Estimates from a network trained on simulations for real and hypothetical materials (not simulated directly)

Formula; Symmetry; Method; Reflectance (650 nm) [%]
Tl₃Ga₃Cu₅Sb₆; I4̄m2, no. 119; ML-r2SCAN+rVV10; 55.9
Pd₇InSb₂As₂; P1, no. 1; ML-r²SCAN; 65.8
Zr₃Mn₃Pt₂N₂; Pmmm, no. 47; ML-r²SCAN; 49.9
Ta2NiIn; P4/mmm; ML-r²SCAN; 53.2
CaLaPd₅P₂; P4/mmm, no. 123; ML-r²SCAN; 57.9
NiPdZnSi; I4̄m2, no. 119; ML-r²SCAN; 49.1
Sr2RhCu3Sn4; P-4m2; ML-r²SCAN; 65.7
BeCoPt7Rh4; P4/mmm; ML-r²SCAN; 75.4
L21 TiMnRh₂; -; ML-r²SCAN; 53.6
Sc₂RhSnSi; C2/m, no. 12; ML-r²SCAN; 48.2
Ca₃Zn₂Ti₇; R3̄m, no. 166; ML-r²SCAN; 57.8
V₂MnRh; Fm3̄m, no. 225; ML-r²SCAN; 59.4
Ba₅Sr₁₀Ca₄La₈; C2/m, no. 12; ML-r²SCAN; 62.9
Ti₃Pd₁₂Hg; P4/mmm, no. 123; ML-r²SCAN; 66.7
MgTiCu₆; Cmc2₁, no. 36; ML-r²SCAN; 58.8
ScRu₄Fe; C2/m, no. 12; ML-r²SCAN; 68.0
ordered Hf₆Ta₀.₆Nb₀.₄N₈; C2/m, no. 12; ML-r²SCAN; 68.1
Ca₃Cu₂Ga₉; Pbam, no. 55; ML-r²SCAN; 63.9
Pt₆Ga₅Zn; Pm3̄m, no. 221; ML-r²SCAN; 54.9
Ba₂Mg₃Ca₄Al; P4̄m2, no. 115; ML-r²SCAN; 63.4
LaZnGa; Aem2, no. 39; ML-r²SCAN; 56.0
ThRh₃C; Pm3̄m, no. 221; ML-r²SCAN; 44.9
Sr₆Zn₅Ga₅; Cmmm, no. 65; ML-r²SCAN; 58.5
Y₃AuP₂; P6₃/mmc, no. 194; ML-r²SCAN; 31.4
Ba₄Mg₃Ga₂; C2/m, no. 12; ML-r²SCAN; 55.2
Mg₄Cu₇P₆; Im3̄m, no. 229; ML-r²SCAN; 41.4
Sr₂V₃Ni; R3̄m, no. 166; ML-r²SCAN; 57.0
K₂Ca₄In₄Ag₁₁Bi₂; P6̄, no. 174; ML-r²SCAN; 59.9
AuSi₂Al; C2/c, no. 15; ML-r²SCAN; 49.3
MnHfN₂; P6₃/mmc, no. 194; ML-r²SCAN; 28.4
Ti₇Al₁₁AgSbAu; P4̄m2, no. 115; ML-r²SCAN; 52.9
ScCoIrGa; F4̄3m, no. 216; ML-r²SCAN; 54.1